compound	space group	case	functional	remark	result
Ba0.5Pb0.5Zr0.25Ti0.75O3/K0.5Na0.5TaO3 on LaSc0.75In0.25O3(001)	-	-	an ML model of a dielectric-dependent hybrid + SOC	this method failed a lab check	barrier height for electrons going from Ba0.5Pb0.5Zr0.25Ti0.75O3 to K0.5Na0.5TaO3 0.32 eV
melt-quenched amorphous SiTaSrOxNy (Si:Ta:Sr = 36:32:32, O:N = 71:29)	-	-	ML-DFT-HSE06	a learned potential made the glass	predicted E_g including tail states 3.76 eV
Nb6SnSe (201) surface	#200	-	ML-DFT-r2SCAN	-	electron work function 3.97 eV
melt-quenched amorphous In0.21Si0.68As0.11	-	-	ML-r2SCAN+rVV10	a learned potential made the glass	ΔE_form 0.10 eV per atom
Y4Zn3Al	#47	-	ML-DFT-r2SCAN	-	unscreened plasma frequency 3.55 eV
MgGe2B12	#12	-	ML-DFT-HSE06	-	predicted band gap 2.59 eV
AuGeTe2	Pmm2	(001) surface	ML-DFT-r2SCAN	-	specific surface energy 0.26 J/m^2
GdGa4 (112) surface	#74	-	ML-DFT-r2SCAN	-	specific surface energy 0.89 J/m^2
Ni3Ta/a-SiO2	-	-	ML-DFT-r2SCAN	a learned potential made the glass; this method failed a lab check	gate electrode EWF 4.27 eV
orthorhombic ZnSb(010) contacted by cubic Ag(111)	-	-	ML-r2SCAN+rVV10 with HSE06 band edges	this method failed a lab check	Φ_Bn 0.56 eV
Y12Zr2Sn9Pt16	P-62m	-	ML-DFT-r2SCAN	-	unscreened plasma frequency 2.52 eV
trigonal MgI2(01-11) grown on tetragonal Sr4As2O(001)	-	-	ML-r2SCAN+rVV10 with HSE06 band edges	-	barrier height for holes going from MgI2 to Sr4As2O -1.91 eV
InAsS4	#20	-	ML-r2SCAN+rVV10	-	predicted band gap 2.08 eV
melt-quenched amorphous HfZrAlOxNy (Hf:Zr:Al = 48:31:21, O:N = 55:45)	-	-	ML-DFT-r2SCAN	a learned potential made the glass	static relative permittivity ε_r 23.0
Ba5Ag3WO10	#65	-	ML-r2SCAN, quasi-harmonic to first order	-	r²SCAN orientation-averaged coefficient of linear thermal expansion at 300 K 13.3 10⁻⁶/K
Th8Ta3Te4S	#166	neutral tantalum vacancy (V_Ta), under tantalum-rich conditions	ML-r2SCAN+rVV10	-	formation enthalpy 1.56 eV